Surrogate-model predictions

* monoclinic HfO2 (P21/c), P_O-V_O pair: estimated HSE06 complex binding energy with E_F at mid-gap 1.71 eV
* bulk 2H-WSe2, Al on W's site next to O on Se's site: estimated HSE06 charge-conserving binding energy for Al_W(0) + O_Se(0) → Al_W–O_Se(0) 0.44 eV
* wurtzite AlN, Li_Al-Cl_i complex: ML-HSE06 binding energy in the neutral charge state 4.19 eV
* wurtzite GaN, nearest-neighbour pair of Al on the Ga sublattice and Re on the Ga sublattice: ML-HSE06 binding energy of the complex formed via Al_Ga(0) + Re_Ga(+3) → Al_Ga–Re_Ga(+3) -0.18 eV